Surrogate-model predictions

1. wurtzite GaN (space group P63mc), Ca_Ga substitutional defect next to Sc at a site normally held by Ga: estimated HSE06 binding energy for E_F pinned at mid-gap 0 eV
2. m-ZrO2, single Fe atom replacing Zr and the Li_i defect side by side: ML-estimated HSE06 (remark: shallow levels aren't counted) transition level above valence band (0/-1) 2.98 eV
3. wurtzite BeO, Lu atom occupying a Be site next to Mg replacing a Be atom: estimated HSE06 (remark: shallow levels aren't counted) energy of the -1/-3 transition below the conduction band bottom 0.44 eV
4. rock-salt MgO, substitutional Ca on the Mg site adjacent to the H interstitial: surrogate HSE06 (remark: shallow levels aren't counted) transition level above valence band (+1/-1) 4.76 eV